Predictions of a model fitted to DFT for materials that may not exist (not calculations).

* amorphous Nb–Ge–As–S (40 at.% Nb, 21 at.% Ge, 23 at.% As and 16 at.% S): ML-r2SCAN with HSE06's shift (remark: a learned potential made the glass; this method failed a lab check) estimated Tauc gap 2.2 eV
* amorphous Ti79P21 oxide: ML-r2SCAN with HSE06's shift (remark: a learned potential made the glass; this method failed a lab check) estimated Tauc gap 4.1 eV